Estimates, from a fitted model

For each compound: ML-estimated atomic volume [Å³]; ML-estimated total thermal conductivity [W m⁻¹ K⁻¹]; ML-estimated point of fusion [kelvin]; ML-estimated formation enthalpy [eV/atom]
MgCd₃H₆Cl₂O₆ is 12.1, 1.86, 910, -1.40
LiInTe2O6 is 14.2, 1.59, 1140, -1.52
YB₃ is 11.3, 35.6, 2908, -0.62
Mn₅H₂W₆S₂O₂₅ is 13.3, 1.68, 1163, -2.01
KAs3.84P0.16BrO6 is 17.9, 2.01, 808, -1.49
Ba₂AlIrO₆ is 12.8, 3.17, 1858, -2.49
SrNbSi2O7 is 13.0, 2.28, 1830, -3.16
FePH2O5 is 9.7, 4.50, 889, -1.82